Estimates, from a fitted model

For each compound: ML-estimated bandgap [electron-volts]; ML-estimated enthalpy of formation [eV/at.]; ML-estimated Hill shear modulus [GPa]
CsGe$_{0.9}$Sn$_{0.1}$Br$_{3}$ (R3m, rhombohedral), 2.38 -1.29 7.5
CsTbZnS$_{3}$, 3.26 -1.79 19.2
In$_{0.19}$TePb$_{0.81}$, 0.32 -0.36 21.5
CsTl$_{3}$Ge$_{3}$Se$_{8}$, 1.79 -0.52 9.3
CuFe$_{0.93}$Mn$_{0.07}$O$_{2}$, 1.28 -1.35 46.1
In0.1Ga0.9Sb, 0.63 -0.20 31.3
InCu$_{8}$Se$_{6}$, 0.98 -0.26 21.3
AgSiAs$_{0.8}$P$_{0.2}$S$_{5}$, 2.37 -0.42 14.5
Rb$_{3}$BaCl$_{5}$, 7.67 -2.49 8.6
Ba2Nb6S2O21, 3.17 -2.65 44.6
Zn$_{0.96}$Ba$_{0.04}$S, 3.54 -1.09 31.2
Mg$_{3}$Bi$_{1.98}$Se$_{0.02}$, 0.19 -0.33 13.6
Ag$_{2}$Hg$_{3}$(GeS$_{4}$)$_{2}$, 2.03 -0.33 16.7
AgInS$_{4}$Si, 2.89 -0.69 17.9
Na0.15Li1.85GeF6, 9.10 -3.00 24.6
K2Mo2S2O11, 3.44 -1.84 14.3
BaFe$_{2}$Si$_{3}$O$_{10}$, 2.63 -2.76 47.5
Eu$_{2}$Ge$_{5}$N$_{8}$, 2.15 -0.57 78
Mg$_{0.19}$Sr$_{1.81}$O$_{3}$, 4.18 -2.55 45.0
SnBi$_{1.8}$Ga$_{0.2}$Sb$_{2}$Te$_{7}$, 0.28 -0.22 18.7
Ag0.99Hg0.01AlO2, 3.17 -2.22 66
NiC$_{2}$(ON)$_{2}$, 3.43 -0.49 27.0
Ca$_{3}$P$_{3}$ClO$_{10}$, 7.25 -3.05 37.3
Nd1.88Gd0.12Hf2O7, 5.10 -3.85 92
BaTb1.96Gd0.04O4, 4.70 -3.62 61
Fe$_{2}$Si$_{0.75}$Ge$_{0.25}$O$_{4}$, 3.12 -2.09 51
Mg0.04Hg0.96Se, 0.54 -0.26 14.4
AgReS$_{0.6}$O$_{3.4}$, 2.40 -1.18 21.1
LaNiB2.7Ga0.3O7, 4.26 -2.74 66
Dy$_{3}$Zn$_{3}$NiAs$_{5}$O$_{7}$, 1.07 -1.98 41.6
Ho3YS6, 2.25 -2.36 35.8
Cs2In0.06Ge3Sb1.94S10, 2.45 -0.66 11.7